Q: What does ML-DFT (r2SCAN) give for Cs3GeMg2O5Sb in Cc?
A: The static relative permittivity is 9.

Task: estimate the ML-DFT (r2SCAN) result for BCa2ClO3 in Pc.
Answer: static relative permittivity 8